Surrogate-model predictions

{"compound": "monoclinic HfO2", "space_group": "P21/c", "system": "potassium at a hafnium site paired with titanium in place of one hafnium atom", "method": "ML-HSE06", "fixed-charge binding energy (q = +1) [eV]": 0.88}